Q: What does ML-DFT-HSE06 give for Al on Ag's site in AgAl3As2Se2 in Fmm2 (remark: further charges may be stable)?
A: The (+1/0) level relative to the valence band maximum is 1.62 eV.

Task: estimate the ML-r2SCAN+rVV10 with HSE06 band edges result for Ba₂ZnN₂ (110) covered by LaYO₃ (110).
Answer: valence band step from Ba₂ZnN₂ to LaYO₃ -2.12 eV

Q: What does ML-DFT-r2SCAN give for monoclinic Au₅Pt₇ in C2/m?
A: The Drude plasma frequency is 4.75 eV.

Q: What does ML-r2SCAN+U give for a (001)-oriented monoclinic Ag₂CuTaNi₄ surface in C2/m?
A: The γ_surf is 1.08 J/m^2.

Task: estimate the ML-DFT-r2SCAN result for orthorhombic MgNi₂O₃ in Cmce.
Answer: bulk modulus 197 GPa

Q: What does ML-DFT-r2SCAN give for CsK2Ta3As6O24 in P-1?
A: The optical dielectric constant is 3.03.

Q: What does ML-DFT-r2SCAN give for a (310)-oriented monoclinic Sr₃Ac₁₀Mg₂Pt₅O₃₀ surface in Cm?
A: The IP is 4.47 eV.

Q: What does ML-DFT-r2SCAN give for orthorhombic NaAg₃W₂O₄F₈ in Pbcn?
A: The predicted bandgap is 2.73 eV.

Task: estimate the ML model of a dielectric-dependent hybrid + spin-orbit coupling result for Y₀.₅Bi₀.₅ScO₃/KTa₀.₇₅Nb₀.₂₅O₃ on NdScO₃(001) (remark: this method failed a lab check).
Answer: conduction band step from Y₀.₅Bi₀.₅ScO₃ to KTa₀.₇₅Nb₀.₂₅O₃ -1.55 eV

Task: estimate the ML-r2SCAN+rVV10 result for triclinic C₄H₁₀CaN₈O₆ in P1̄.
Answer: hole effective mass mp* 11.3 m_e

Task: estimate the ML-DFT-r2SCAN result for AlMg on amorphous ZrO2 (remark: a learned potential made the glass; this method failed a lab check).
Answer: EWF 3.54 eV

Q: What does ML-r2SCAN+rVV10 with HSE06 band edges give for Ni on Zn's site in CdZnTe2 in Cm (in the growth that favours it most) (remark: further charges may be stable)?
A: The E_form (EF at midgap) is 0.66 eV.

Task: estimate the ML-r2SCAN+rVV10 result for BeTe (111)B grown on Ba₂SnO₄ (001) (remark: this method failed a lab check).
Answer: interfacial work of separation 1.38 J/m^2

Q: What does ML-DFT-HSE06 give for a (101̄)-oriented monoclinic SrScFeSiO₆ surface in P2₁/m (from the bulk band edges)?
A: The IP is 7.08 eV.

Task: estimate the ML-DFT-r2SCAN result for a-ZrO₂ with a Mo₃Si metal gate, with 4.5 O/nm² at the interface (remark: a learned potential made the glass; this method failed a lab check).
Answer: EWF 4.36 eV

Task: estimate the ML-r2SCAN+rVV10 result for rhombohedral Ge₄Te₃Se in R3m.
Answer: predicted bandgap 0.32 eV

Task: estimate the ML-DFT-HSE06 result for monoclinic Ge₂NbSe₃ in C2/m.
Answer: predicted bandgap 0.00 eV

Task: estimate the ML model of the study of adsorption in HSE06 (starting from r2SCAN's structures) result for a (001)-oriented tetragonal Cu₅Hg₂MgGe₂Te₁₀ surface in I4̄.
Answer: energy of adsorption of CO from the Heyd–Scuseria–Ernzerhof (HSE06) functional -0.42 eV

Q: What does ML-HSE06 + spin-orbit coupling give for In₀.₃₇₅Al₀.₆₂₅P/InAs₀.₁₂₅P₀.₈₇₅ on InP₀.₈₇₅Sb₀.₁₂₅(001) (remark: this method failed a lab check)?
A: The conduction band step from In₀.₃₇₅Al₀.₆₂₅P to InAs₀.₁₂₅P₀.₈₇₅ is -0.30 eV.

Task: estimate the ML-DFT-HSE06 result for orthorhombic CuCoGeS₄ in Imma.
Answer: predicted bandgap 1.20 eV

Task: estimate the ML-DFT-r2SCAN result for amorphous Zr83Si13Sr4 oxide (remark: a learned potential made the glass).
Answer: static dielectric constant 20.2

Q: What does ML-r2SCAN with HSE06's shift give for non-crystalline 61La₂O₃–35Al₂O₃–4Na₂O (mol%) (remark: a learned potential made the glass; this method failed a lab check)?
A: The predicted Tauc gap is 5.36 eV.

Q: What does ML-r2SCAN+rVV10 with HSE06 band edges give for ScAlN₂ (010) [wurtzite (10-10)] covered by PbTe (100), fit 2?
A: The valence band step from ScAlN₂ to PbTe is 1.11 eV.

Q: What does ML-DFT-r2SCAN give for the (100) surface of Rb4Ra7Ca10H38 in P-1?
A: The IP is 4.44 eV.